Estimated by a model fitted to DFT

| Compound | Case | Theory | Remark | Result |
|---|---|---|---|---|
| monoclinic HfO2 | manganese atom occupying a hafnium site next to an O_i interstitial | ML-predicted HSE06 | - | binding energy when E_F lies at mid-gap 0.13 eV |
| α-Al2O3 | cadmium at an aluminum site paired with copper at an aluminum site | ML-predicted HSE06 | shallow levels aren't counted | +2/+1 thermodynamic level below the CBM 7.95 eV |
| 4H-SiC | nearest-neighbour configuration of Si at a site normally held by C and W substituting for Si | ML-estimated HSE06 | - | binding energy (positive if they attract) (Si_C(0) + W_Si(+1) → Si_C–W_Si(+1)) 0.93 eV |
| wurtzite GaN | Zn on Ga's site next to interstitial Co | ML-HSE06 | - | pair binding energy (Zn_Ga(-1) + Co_i(+2) → Zn_Ga–Co_i(+1)) 1.41 eV |
| monoclinic ZrO2 | Na at a Zr site beside an In atom occupying a Zr site | ML-HSE06 | - | energy lowering upon pairing, In_Zr(0) + Na_Zr(-1) → In_Zr–Na_Zr(-1) 0.83 eV |